Predictions of a model fitted to DFT for possibly hypothetical materials

According to ML-r2SCAN+rVV10, a Cu3Au (111)/Mo-terminated MoB2 (0001) (rhombohedral MoB2 type) stack (remark: this method failed a lab check) has a reversible work per unit area to separate the interface into two free surfaces of 3.90 J m-2.